ML-r2SCAN meta-GGA gives a dilute Ti impurity in In [P6₃/mmc] a dissolution energy from the elemental solute of 0.42 eV.
ML-r2SCAN meta-GGA gives a dilute Zr solute in Mn [Fm-3m] a dissolution energy from the elemental solute of 0.30 eV.
ML-r2SCAN+rVV10 gives a-(ZrO₂)₀.₉₀₁(La₂O₃)₀.₀₉₉ (remark: a learned potential made the glass) a density (d) of 5.66 g/cm^3.
an ML model of the study of adsorption in HSE06+D4 (starting from r2SCAN+rVV10's structures) gives a (11-1) slab of Bi₃Al₃Rb₃AsS₉ [C2/m] an adsorption energy ΔE_S calculated with HSE06+D4 of -0.13 eV.
ML-r2SCAN with hybrid band edges predicts that the 1L-WS₂–a-Sc₀.₆Si₀.₄N₁.₁₃ interface (remark: a learned potential made the glass; this method failed a lab check) has a CBO (Sc₀.₆Si₀.₄N₁.₁₃ − WS₂) of 1.24 eV.
ML-r2SCAN meta-GGA gives Pt3Sr on amorphous ZrO2 with 2 O/nm² between them (remark: a learned potential made the glass; this method failed a lab check) an eWF of 4.41 eV.
ML-r2SCAN+rVV10 gives a-Ge₂₉Sb₂₇Se₄₄ (remark: a learned potential made the glass) a per-atom formation energy of -0.08 eV per atom.
ML-r2SCAN+rVV10 gives W₇InTa₁₄CaSe₄₄ [C2/m] a K0 of 39.7 GPa.
ML-r2SCAN meta-GGA gives Zr₂V₃Nb₃ [Pmm2] an estimated energy band gap of 0.00 eV.
ML-r2SCAN+rVV10 predicts that K₃P₁₁ [Pbcn] has a CBM effective mass of 1.54 m_e.
ML-r2SCAN meta-GGA gives a-(Al₂O₃)₀.₃₀₄(SiO₂)₀.₅₁₉(Ta₂O₅)₀.₁₇₈ (remark: a learned potential made the glass) an estimated electronic band gap taking tail states into account of 3.79 eV.
ML-r2SCAN+rVV10 with HSE06 band edges predicts that Ho on Ag's site in AgInTe2 [I-42d] (remark: further charges may be stable; 4f levels left out) has a (0/+1) CTL above the VBM of 0.96 eV.
ML-r2SCAN+rVV10 predicts that TiAgBiO₄ [Cmme] has an estimated energy band gap of 2.09 eV.
ML-DFT-LDA predicts that the (116) surface of MgMn3 [I4/mmm] has a γ_surf of 2.00 J m-2.
ML-r2SCAN with HSE06's shift gives a-Si₀.₈₆B₀.₁₄O₁.₂₈₇N₀.₄₂₉ (remark: a learned potential made the glass; this method failed a lab check) an estimated Tauc gap of 5.61 eV.
ML-r2SCAN+U predicts that FeFr₂Cl₂F₂ [C2/m] has a CBM effective mass of 0.64 m_e.